Surrogate-model predictions

The N_i defect immediately neighbouring one Li atom in an interstitial position in monoclinic HfO2 (P21/c) was studied in estimated HSE06 (remark: shallow levels aren't counted), where its location of ε(+3/+2) above the valence band edge equals 1.79 eV.
The nearest-neighbour configuration of Se substituting for N and one Be atom in place of a host B atom in cubic BN was studied in ML-estimated HSE06 (remark: shallow levels aren't counted), where its E(+1/0) − E_VBM equals 0.13 eV.